Neural-network predictions for known or invented materials

[ML-r2SCAN+U and HSE06] Ba6Mo4S7O7 (Cc): normal-incidence reflectivity from ε∞ = 0.165